# Surrogate-model predictions (not simulated directly)

Calculations on a neutral missing actinium atom in AcAsTe (#62) (Ac-rich) with ML-r²SCAN yield a defect formation energy (no ionic relaxation) of 6.8 eV.
With ML-r²SCAN, we obtain for a neutral missing oxygen atom in zinc-blende BeO (O-rich) a defect formation energy (no ionic relaxation) of 8.2 eV.
Calculations on a neutral missing silicon atom in Co₃NiSi₈ (#221) (Si-rich) with ML-r²SCAN yield a defect formation energy (no ionic relaxation) of 2.46 eV.
With ML-r²SCAN, we obtain for a neutral missing carbon atom in C₇H₆F₂ (#14) (C-rich) a defect formation energy (no ionic relaxation) of 4.16 eV.
Calculations on a neutral missing magnesium atom in LiMg₂Tl (#225) (Mg-rich) with ML-r²SCAN yield a defect formation energy (no ionic relaxation) of 0.468 eV.
With ML-r²SCAN, we obtain for a neutral missing hafnium atom in Hf₃N₂Pb₂ (#166) (Hf-rich) a defect formation energy (no ionic relaxation) of 3.40 eV.
Calculations on a neutral missing oxygen atom in Ac₂CuO₁₆S₄ (#2) (O-rich) with ML-r²SCAN yield a defect formation energy (no ionic relaxation) of 2.51 eV.
With ML-r²SCAN, we obtain for a neutral S vacancy in AlS (Fm-3m) (S-rich) a defect formation energy (no ionic relaxation) of 3.10 eV.
Calculations on a neutral Mn vacancy in FMnP2S6 (P2/c) (Mn-rich) with ML-r2SCAN+rVV10 yield a defect formation energy (no ionic relaxation) of 5.2 eV.
Calculations on a neutral missing sulfur atom in BeCu₂S₁₄SnV₆ (#82) (S-rich) with ML-r²SCAN yield a defect formation energy (no ionic relaxation) of 2.82 eV.
Calculations on a neutral B vacancy in CoB4 (Pnnm) (B-rich) with ML-r²SCAN yield a defect formation energy (no ionic relaxation) of 1.02 eV.
With ML-r²SCAN, we obtain for a neutral missing tellurium atom in CuGa₃S₄Te (#1) (Te-rich) a defect formation energy (no ionic relaxation) of 3.36 eV.